glassy Si0.89La0.11O1.439N0.337
functional: ML-DFT-r2SCAN
remark: a learned potential made the glass
formation energy: -2.58 eV atom⁻¹

interface of In0.125Al0.6875Ga0.1875N with Al0.9375Ga0.0625N, coherently strained to (0001)-oriented GaN
functional: ML-HSE06 with spin–orbit coupling
remark: this method failed a lab check
E_c(Al0.9375Ga0.0625N) - E_c(In0.125Al0.6875Ga0.1875N): 0.86 eV